According to ML-RPBE, a (112)-oriented surface of HfMoCo2Al2 (P21/m) has an adsorption energy of atomic nitrogen at the GGA-RPBE level of -1.40 eV.
According to ML-r²SCAN with HSE06 band edges, a Te-site vacancy (V_Te) in MgTe2O5 (P21/c) (remark: further charges may be stable) has a trap level E_t − E_v (+1/0) of 1.15 eV.
According to ML-r²SCAN, a (110)-oriented surface of GdV2 (Fd-3m) has a work function Φ of 3.32 eV.
At the ML-r²SCAN+rVV10 with HSE06 band edges level, a WC(10-10)/tetragonal BaTiO3(100) stack, lattice match 2 (remark: this method failed a lab check) shows an n-type Schottky barrier of 1.14 eV.